{"formula": "I in Co at 600 K", "xc": "ML-DFT-r2SCAN", "Gibbs energy of GB segregation [eV]": -1.27}
{"formula": "rhombohedral CdCaSe2", "sg": "R3", "case": "carriers: electrons", "xc": "ML-HSE06 with spin-orbit coupling where it matters, over all directions", "average electron effective mass [m_0]": 0.267}
{"formula": "WB/6H-SiC(0001) Schottky contact", "xc": "ML-r2SCAN with HSE06 band edges", "remark": "this method failed a lab check", "n-type Schottky barrier height [eV]": 1.09}
{"formula": "amorphous Si–Sr–O–N (26.1 at.% Si, 14.1 at.% Sr, 46.6 at.% O and 13.2 at.% N)", "xc": "ML-DFT-r2SCAN", "remark": "a learned potential made the glass", "ΔE_form [eV per atom]": -2.64}
{"formula": "triclinic PtTiZrBa3O9", "sg": "P1", "xc": "ML-r2SCAN+U", "heat of formation [eV per atom]": -2.97}
{"formula": "amorphous Sn–Ga–Zn–O (15.7 at.% Sn, 12.1 at.% Ga, 11.4 at.% Zn and 60.9 at.% O)", "xc": "ML-r2SCAN+rVV10", "remark": "a learned potential made the glass", "mass density [g/cm3]": 6.02}
{"formula": "fluorite CaF2(110)/cubic Na2Se(111)", "xc": "ML-r2SCAN+rVV10 with HSE06 band edges", "valence band offset Ev(CaF2) − Ev(Na2Se) [eV]": -4.53}
{"formula": "orthorhombic Fe8Y7Si4", "sg": "Aea2", "case": "neutral Fe vacancy, at the Fe-rich extreme", "xc": "ML-DFT-r2SCAN", "formation energy E_f [eV]": 1.07}
{"formula": "orthorhombic Ni2Tc", "sg": "Cmcm", "case": "(131) surface", "xc": "ML-BEEF-vdW, on RPBE's structures", "E_ads(O) from BEEF-vdW [eV]": -0.61}
{"formula": "amorphous AlSbTe (atomic ratio Al:Sb:Te = 15:22:63)", "xc": "ML-r2SCAN+rVV10", "remark": "a learned potential made the glass", "E-modulus [GPa]": 21.9}
{"formula": "orthorhombic SnGe2TeSe2", "sg": "Cmc2_1", "xc": "ML-DFT-HSE06", "optical dielectric constant": 13.0}
{"formula": "hexagonal Ga4MgYb", "sg": "P-6m2", "case": "(0001) surface", "xc": "ML-DFT-r2SCAN", "surface energy γ [J/m^2]": 0.87}
{"formula": "Hf2Si/AlAs(110) Schottky contact", "xc": "ML-DFT-r2SCAN", "interface energy per unit area [J/m^2]": 1.06}
{"formula": "Th3CuC3", "sg": "P4/mmm", "case": "(102) surface", "xc": "ML-DFT-r2SCAN", "surface energy γ [J/m^2]": 1.28}
{"formula": "Rh(001)/MoB(110)", "xc": "ML-r2SCAN+rVV10", "remark": "this method failed a lab check", "interfacial cleavage energy [J/m^2]": 4.83}
{"formula": "Mg3Ge2S2", "sg": "C2/m", "xc": "ML-r2SCAN+rVV10", "heat of formation [eV per atom]": -0.92}